Surrogate-model predictions

## Mg6 O12 Ru2 Ti1 in No. 147
ML-r2SCAN results
estimated band gap: 0.1 eV

## C13H9N2O3ReS in No. 2
ML-HSE06 results
estimated band gap: 2.9 eV

## Al2 Ni7 Pt2 Rh6 V3 in No. 160
ML-r2SCAN results
E_form: -0.4 eV atom⁻¹

## RbTaI6 in Pa-3
ML-HSE06 results
estimated band gap: 1.7 eV

## Ir3Mg on amorphous SiO2
ML-r2SCAN results
remark: a learned potential made the glass; this method failed a lab check
effective work function: 3.7 eV

## amorphous Ta70Al20Si10 oxide
ML-r²SCAN+rVV10 results
remark: a learned potential made the glass
Young's modulus: 89 GPa

## amorphous Zr0.6Ge0.4O2 on GaSb
ML-r²SCAN with hybrid band edges results
remark: a learned potential made the glass; this method failed a lab check
conduction-band offset ΔE_c (Zr0.6Ge0.4O2 minus GaSb): 1.8 eV

## InP0.75As0.25/Al0.5In0.5As, pseudomorphic on GaSb(001)
ML-HSE06+SOC results
remark: this method failed a lab check
band offset VBM(InAs0.25P0.75) − VBM(In0.5Al0.5As): -0.1 eV

## MgAl2C2 in P-3m1, C vacancy
ML-DD-RSH-CAM results
remark: further charges may be stable
acceptor ionization energy (-1/0): 2.3 eV

## monolayer SnO on V(110)
ML-r²SCAN+rVV10 with HSE06 band edges results
remark: this method failed a lab check
n-type barrier height: 1.7 eV

## K4 Se4 Sn1 in No. 62
ML-r2SCAN results
bulk elastic modulus: 17 GPa

## Cu3Au(111)/fluorite-structured ThO2(111) stack
ML-r²SCAN+rVV10 with HSE06 band edges results
n-type barrier height: 2.7 eV